Machine-learning estimates, not calculations

[ML-r2SCAN+rVV10] tetragonal AgLaOS (102) on cubic AlAs (100): work of separation = 1.6 J m-2
[ML-r2SCAN+rVV10] Fm-3m Al(110) on Pcca BiGaO3(001) (remark: this method failed a lab check: work of separation): work of separation = 1.3 J m-2
[ML-r2SCAN+rVV10] rhombohedral GeSb2Te4 (0001) on tetragonal HfO2 (100): work of separation = 0.5 J m-2
[ML-r2SCAN+rVV10] rhombohedral KNdTe2 (10-14) on SiO2 (101) [I-42d]: work of separation = 1.6 J m-2
[ML-r2SCAN+rVV10] tetragonal Nb5Se4 (110) on D03 Fe3Al (110): work of separation = 2.1 J m-2
[ML-r2SCAN+rVV10] tetragonal WSi2 (110) on hexagonal TaB2 (10-11): work of separation = 3.1 J m-2
[ML-r2SCAN+rVV10] tetragonal CoSn2 (101) on tetragonal YSi2 (001): work of separation = 1.7 J m-2
[ML-r2SCAN+rVV10] I4/mcm Hf2Ge(101) on Pmc21 AlGaN2(100) [wurtzite (11-20)] (remark: this method failed a lab check: work of separation): work of separation = 2.5 J m-2
[ML-r2SCAN+rVV10] tetragonal YSi2 (101) on rhombohedral Ba2NF (10-14) (remark: this method failed a lab check: work of separation): work of separation = 1.3 J m-2
[ML-r2SCAN+rVV10] hexagonal Pt2Si3 (10-10) on tetragonal ZnGa2Te4 (100) (remark: this method failed a lab check: work of separation): work of separation = 0.5 J m-2
[ML-r2SCAN+rVV10] cubic ScS (100) on rhombohedral Bi2GeTe4 (0001) (remark: this method failed a lab check: work of separation): work of separation = 0.7 J m-2
[ML-r2SCAN+rVV10] film of CoAl (110) on Ti2N (111) (remark: this method has passed no lab check, and failed one on pairs that react): work of separation = 3.1 J m-2
[ML-r2SCAN+rVV10] hexagonal WC (11-20) on β-K2SO4 (001) (remark: this method failed a lab check: work of separation): work of separation = 0.6 J m-2
[ML-r2SCAN+rVV10] hexagonal Re (10-11) on cubic LaRh2 (111): work of separation = 3.6 J m-2
[ML-r2SCAN+rVV10] Pm-3m HoTl(110) on F-43m CdTe(110) (remark: this method failed a lab check: work of separation): work of separation = 1.2 J m-2
[ML-r2SCAN+rVV10] Pm-3m TiRe(100) on R-3m Ti5Al2C3(0001): work of separation = 5.1 J m-2